# Learned estimates of DFT results for real and hypothetical materials (not simulated directly)

ML-DFT-r2SCAN gives orthorhombic Sr3Y4O9 (Pbam) a compression modulus of 113 GPa.